## Ti₂FeSi₂ in C2/m, neutral Si vacancy defect, Si-rich
ML-r2SCAN meta-GGA results
ΔE_f: 3.0 eV

## HfSi₃ on amorphous Al₂O₃
ML-r2SCAN meta-GGA results
remark: a learned potential made the glass
work of separation with slabs frozen at the interface geometry: 1.3 J m-2